| formula | space group | case | theory | surface energy [J/m2] |
|---|---|---|---|---|
| Tl3Fe5O12 | R3 | (40-41) surface | ML-DFT (r2SCAN) | 0.95 |
| orthorhombic SnInMg | Pnma | (112)-oriented surface | ML-DFT (r2SCAN) | 0.43 |